Estimates for ideal, clean interfaces

| crystal | method | remark | work of separation [J/m²] |
|---|---|---|---|
| bcc K(111)/hexagonal GaS(0001) interface | ML-predicted r2SCAN+rVV10 | this method failed a lab check: work of separation | 0.6 |